* Gd2Sn2O7 in Fd-3m: ML-DFT-r2SCAN Debye temperature 508 K
* BiCu3Sc4 in P4/nmm: ML-DFT-r2SCAN magnetic moment 0.001 μB/atom
* H4InO4Si8(10-1) slab in C2, from the bulk band edges: ML-DFT-HSE06 electron affinity (EA) 3.28 eV
* Mg4SiY5 in I4/m: ML-r2SCAN+rVV10 reflectance dip wavelength 481 nm
* BaRuAs in C2/m: ML-r2SCAN+rVV10 elastic stiffness C12 32 GPa
* amorphous Ti78Fe22 oxide: ML-r2SCAN with HSE06's shift (remark: a learned potential made the glass; this method failed a lab check) refractive index at a wavelength of 633 nm 2.378
* Br4HoRe2 in P-1: ML-r2SCAN+rVV10 ρ 7.53 g/cm3
* Al5Mo6Na3O28Sr in P-1: ML-DFT-r2SCAN average energy of the polar longitudinal-optic modes 56.9 meV
* NbNi4Ru in F-43m: ML-DFT-r2SCAN ε″ (interband, 2 eV) 33.0
* AlCo4Fe4IrRh4 in R-3m: ML-DFT-r2SCAN minimum plasma frequency 4.47 eV
* Ti33ZnIn11Sn3 in R3m: ML-DFT-r2SCAN VLT (10 nm film) 23.0 %
* In0.375Ga0.625As0.0625Sb0.9375–InxAl1−xSb (x = 0.375) heterointerface grown on In0.125Al0.875Sb(001): ML-HSE06 with spin–orbit coupling estimated energy gap of the first layer 0.239 eV